Properties predicted by machine learning for real and hypothetical materials:

crystal  symmetry  method  static dielectric constant ε0
Be2TiF8  C2/m  ML-r²SCAN+U  6.36